A fitted model's guesses for known or invented materials (not first-principles results):

crystal, space group, method, remark, result
BiBa2LiSe, "P63/mmc, No. 194", ML-r2SCAN+rVV10, -, electron band mass 0.41 m_0
S72Ga19Si9 glass, -, ML-HSE06, a learned potential made the glass, estimated electronic band gap ignoring tail states 2.69 eV